Crystal	Symmetry	System	Method	Remark	Result
amorphous Sb₄₃Te₂₁Se₃₆	-	-	ML-r2SCAN+rVV10	a learned potential made the glass	formation energy -0.11 eV/atom
LiRbOsCl6	P-31c	-	ML-r2SCAN+rVV10	-	formation energy -1.38 eV/atom
monoclinic La₂Gd₂VPbO₁₀	P2/m, no. 10	-	ML-r2SCAN, quasi-harmonic to first order	-	mean linear thermal expansion at 300 K by r2SCAN 8.0 10⁻⁶/K
monoclinic HoB₃O₆	P2₁/c, no. 14	-	ML-r2SCAN, quasi-harmonic to first order	-	mean linear thermal expansion at 300 K by r2SCAN 5.5 10⁻⁶/K
amorphous 46Nb₂O₅·38.7TiO₂·15.3Ta₂O₅	-	-	ML-r2SCAN+rVV10	a learned potential made the glass	density 4.85 g/cm³
hexagonal AgIrOsN	P6₃/mmc, no. 194	(0001) surface	ML-r2SCAN meta-GGA	-	surface energy 1.18 J/m2
amorphous Al54La21P16Ca9 oxide	-	-	ML-r2SCAN+rVV10	a learned potential made the glass	Young's modulus 90 GPa
monoclinic Y₂CaTiO₆	P2₁/c, no. 14	(111) surface	ML-r2SCAN meta-GGA	-	ionization potential 6.03 eV